Estimates, from a fitted model

# ML-estimated H_V [GPa]; ML-estimated thermal conductivity [W/(cm K)]; ML-estimated heat of formation [eV atom⁻¹]
GdSiRh3: 5.6, 0.101, -0.90
Ho3N2: 6.6, 0.218, -1.59
Au3Sn: 2.03, 0.406, -0.10
Al2W3: 11.4, 0.180, -0.08
Ca1.008Mg0.984Fe0.005Mn0.003C2O5.96S0.04: 3.65, 0.055, -2.39
Co5SiNi2: 3.99, 0.267, -0.22
TaLuHfVTiC5: 24.5, 0.138, -0.80
Rh0.06Mo4.94SiB2: 17.9, 0.239, -0.42
Ti0.8998Y0.0782Nb0.1Al0.922: 5.7, 0.154, -0.41
TlCuTe4: 1.32, 0.0072, -0.11
Cr0.4Pt0.6Te2: 1.66, 0.0291, -0.31
Mn11Ni19: 2.91, 0.406, -0.15
Gd0.8Ho0.2B4: 18.5, 0.275, -0.57
Cr11Al19: 4.67, 0.063, -0.15
HfNbTaMoZrC5: 24.0, 0.156, -0.77
hexagonal Ir7B3 (space group P63mc): 9.8, 0.133, -0.16
monoclinic Hf5RbPt8 (space group C2/m): 6.4, 0.080, -1.01
Nd0.93La0.07Ru2Si2: 7.6, 0.287, -0.87
LaHg2P2: 2.50, 0.0225, -0.64
EuSmAgS3: 1.88, 0.0113, -1.85
La3Al2N5: 10.7, 0.0332, -1.60
orthorhombic Ge2SN2 (space group Cmc21): 9.2, 0.163, -0.29
Sr0.95Ba0.05F2: 1.47, 0.053, -4.23
NbCuRh3: 4.86, 0.395, -0.37
orthorhombic MnLuCuS3 (space group Cmcm): 2.66, 0.0157, -1.37
SrB2: 12.9, 0.343, -0.27
NaCeP2Te6: 1.64, 0.0079, -0.64
ZnGeO3: 9.8, 0.072, -1.94
orthorhombic Cu1.1Pt0.83Pd0.14Al0.8924Ir0.0776Te2.96 (space group P212121): 2.29, 0.0145, -0.41
Hf0.4Ta0.6C0.94: 21.1, 0.377, -0.94
CdPd5P: 3.50, 0.454, -0.47
SbAu5: 1.67, 0.309, 0.01